Approximate values: calculated results with some random noise added.

For substitutional Al on the Hf site neighboring substitutional Ti on the Hf site in HfO2 (Pca2_1), approximate HSE gives the complex binding energy (energy released on pairing) for neutral pair from neutral constituents as 0.41 eV.
With approximate r²SCAN, the bulk-to-interface segregation energy ΔE_seg (InP bulk reference) for Ge replacing Al or In at the interface of In0.5Al0.5As grown on InP(001) (1.43×10¹⁴ per cm²) is -0.12 eV.
For substitutional C on the As site neighboring substitutional Cu on the Ga site in GaAs (remark: C_As–Cu_Ga(0) may not be converged), approximate HSE gives the complex binding energy (energy released on pairing) for neutral pair from neutral constituents as 0.24 eV.
The approximate HSE functional places the (−2/0) CTL above the VBM for substitutional Cl on the O site neighboring substitutional Mg on the Al site in sapphire (Al2O3) (remark: Cl_O–Mg_Al(-2) has rearranged away from the named sites; the host may rearrange around Cl_O–Mg_Al(-2); at or just beyond a band edge in HSE06) at 7.58 eV.
With approximate r²SCAN+rVV10 with HSE06 band edges, the conduction band discontinuity ΔE_c (positive if higher in the top layer) for PtTeSe on SnS is about -1.1 eV.
Approximate r²SCAN predicts the lowest energy found at a separation of 4.65 Å relative to the nearest-neighbor pair (charge state -4) for substitutional N on the O site neighboring a missing La atom in rhombohedral perovskite LaAlO3 to be about -0.29 eV.
Within the approximate HSE approximation, the complex binding energy (energy released on pairing) for neutral pair from neutral constituents for Ga on Si's site next to P on Si's site in 4H-SiC (P63mc) takes the value about 3.4 eV.
As for Si interstitial migration in rhombohedral LiTaO3 (charge state +2), the ΔE_m for 3D migration with approximate HSE comes out at about 2.82 eV.
The interfacial segregation energy (Si bulk reference) for interstitial copper at the interface of Si0.75Ge0.25 grown on (001)-oriented silicon (1.69×10¹⁴ per cm²) (remark: the alloy is an ordered stand-in), according to approximate HSE, is about -0.10 eV.
The table lists the approximate r²SCAN E(Si site, 6th atomic layer of Si) − E(main interface site) for S substituting for Ge or Si at the Si0.5Ge0.5/Si(111) heterointerface (1.95×10¹⁴ per cm²) (remark: the alloy is an ordered stand-in) as about 0.06 eV.
Approximate HSE | substitutional Mg on the Zn site neighboring a missing Zn atom in InGaZnO4 (P2/m, an ordered alloy) | metastable (−2/−1) CTL below the CBM | 2.26 eV
Modelling Al0.125Ga0.875Sb/InAs on GaSb(001) with approximate HSE06 with spin–orbit coupling, one finds that the valence band discontinuity ΔE_v (positive if higher in the first layer) is 0.59 eV.
Within approximate r²SCAN, the activation barrier for 3D migration (upper bound) for Cr interstitial migration in rutile TiO2 (charge state +3, unpaired electrons: 3) (remark: By the program's test, r2SCAN's top is a crossing of two electronic states, and not a smooth saddle) comes to about 1.74 eV.
